Estimates, from a fitted model

For each compound: ML-estimated hardness [GPa]; ML-estimated point of fusion [kelvin]; ML-estimated mean atomic volume [Å³/atom]; ML-estimated Debye temperature θ_D [K]
chlorine pentafluoride (C2/c) | 0.72 167 14.91 186
Zr0.71Ta0.29B2 | 22.4 3495 9.80 812
Mn$_{3}$W$_{3}$C | 13.3 2023 12.16 378
MgMn2Si2 (I4/mmm) | 7.4 1457 14.46 487
SiRh$_{5}$ (C2/m) | 4.39 1815 13.56 388
RuSe$_{0.195}$S$_{1.755}$ | 16.6 1791 15.00 516
Ta$_{0.24}$Nb$_{0.76}$C | 16.5 3764 11.00 717
Lu$_{3}$Sc$_{5}$O$_{12}$ | 11.9 2538 12.25 524
Si5Ir3Nd2 | 9.2 2076 16.93 337
Ni0.9Cr0.1 (Fm-3m) | 1.63 1634 11.00 468
TaOsMoW (Im-3m) | 7.6 2783 15.63 344
Si$_{0.9409}$Fe$_{0.83}$Sn$_{0.0291}$Cu$_{1.1}$Pd$_{0.14}$S$_{2.96}$ | 3.80 1219 18.52 329
Y$_{6}$Co$_{2}$Sn | 3.53 1282 25.5 246
SnCl$_{1.96}$Gd$_{0.04}$ | 0.54 541 26.9 168
In$_{0.9}$F$_{0.015}$Mg$_{0.015}$Zn$_{0.07}$ | 0.67 429 25.1 131
ErZn$_{2}$Si$_{2}$ | 4.62 1321 17.51 363